Learned estimates of DFT results for known or invented materials (not first-principles results)

With ML-r2SCAN meta-GGA, we obtain for Zr2MnAl3 [P63/mmc] a site magnetic moment (max.) of 3.48 μB.
With ML-r2SCAN+rVV10, we obtain for La6AsSe5 [C2/m] a R at the reflectance dip of 9.3 %.
With ML-r2SCAN meta-GGA, we obtain for LiTa2CoPd5W2 [I4/mmm] an opaque-surface solar absorptance α_sol of 38.9 %.
Calculations on NbCo2Pd [P4/mmm] with ML-r2SCAN meta-GGA yield a S-wave velocity VS of 3.41 km s⁻¹.